# Machine-learning estimates for materials that may not exist

Q: What does ML-r2SCAN, quasi-harmonic to first order give for Rb3Ba3Al9ZnCu6O22 (space group #2)?
A: The mean linear thermal expansion at 300 K by r2SCAN is 8 10⁻⁶/K.

Task: estimate the ML-r2SCAN result for TiTaBe2 (space group #225).
Answer: predicted band gap 0.0 eV

Q: What does ML-r2SCAN with HSE06 band edges give for N_O in AlB3O6 (space group #62) (remark: further charges may be stable)?
A: The transition level above valence band (0/-1) is 3.2 eV.

Task: estimate the ML-r2SCAN result for Ag16Al15GaTe8S24(1-10) surface (space group #1).
Answer: surface energy 0.5 J/m2

Task: estimate the ML-r2SCAN+rVV10 result for titanium(10-11)/monolayer platinum disulfide.
Answer: unrelaxed work of separation 6.6 J/m²

Q: What does ML-r2SCAN give for the (212) surface of Ca3ZrRh4 (space group P4/mmm)?
A: The surface energy is 1.3 J/m2.

Task: estimate the ML-r2SCAN+rVV10 result for zirconium diboride (10-11) [P6/mmm] on top of niobium monoxide (100) [Pm-3m] (remark: this method failed a lab check).
Answer: work of separation 3.8 J/m²

Task: estimate the ML-HSE06 result for glassy Si0.96Ti0.04O1.43N0.38 (remark: a learned potential made the glass).
Answer: predicted gap with tail states 3.6 eV

Task: estimate the ML-r2SCAN+rVV10 with HSE06 band edges result for technetium(10-10) [P63/mmc]/HZO(110) [P-1] [baddeleyite (110)] (remark: this method failed a lab check).
Answer: electron barrier 1.7 eV

Task: estimate the ML-r2SCAN+rVV10 result for CaMgTeSe (space group #186).
Answer: energy of formation -1.6 eV/atom

Q: What does ML-r2SCAN give for amorphous Ge86Mg14 oxynitride with 6% N (remark: a learned potential made the glass)?
A: The formation energy is -2.1 eV/atom.

Task: estimate the ML-r2SCAN result for CuSiGeAs4(111) surface (space group #55).
Answer: ionization energy 5.0 eV

Task: estimate the ML-r2SCAN result for ZrCu2Ga4 (space group #139).
Answer: phonon-limited resistivity at 300 K 19 μΩ cm

Q: What does ML-r2SCAN give for Y4ScFe3Sn9Pd6 (space group #99)?
A: The energy of formation is -0.6 eV/atom.

Task: estimate the ML-r2SCAN+rVV10 with HSE06 band edges result for titanium ditelluride (0001) [P-3m1]/silver(III) oxide (110) [Fdd2] (remark: this method failed a lab check).
Answer: electron barrier 0.2 eV

Task: estimate the ML-r2SCAN result for CoNiMo2(100) surface (space group #225).
Answer: work function 4.4 eV

Task: estimate the ML-RPBE result for Ca2GdOsO6(100) surface (space group #12).
Answer: adsorption energy of O by RPBE 1.1 eV

Q: What does ML-r2SCAN give for manganese in copper at 500 K?
A: The free energy of segregation to grain boundaries is -0.2 eV.

Q: What does ML-r2SCAN+rVV10 give for amorphous Hf83H17 oxide (remark: a learned potential made the glass)?
A: The density is 9.1 g/cm³.

Q: What does ML-r2SCAN give for Pd7Cu4In (space group R3m)?
A: The shear modulus is 52 GPa.

Q: What does ML-HSE06 give for Be7HgPo6Te2 (space group Ama2)?
A: The predicted band gap is 1.8 eV.

Q: What does ML-r2SCAN give for V4Pd2C3(0001) surface (space group #166)?
A: The surface energy is 1.1 J/m2.

Task: estimate the ML-r2SCAN result for Co3NiAl4 (space group P4/mmm).
Answer: shear modulus 120 GPa

Q: What does ML-r2SCAN give for Cu2MoO3 (space group #11)?
A: The predicted band gap is 0.0 eV.